Compound; Space group; Functional; α_direct at λ = 589 nm [per μm]
Ag1 Bi1 Cl5 Na1; C2/c, No. 15; ML-r2SCAN+rVV10 shifted to the HSE06 gap; 0.0
Bi2 Nb1 Pt2 Sc1; Pmn21, No. 31; ML-r2SCAN shifted to the HSE06 gap+SOC; 44.1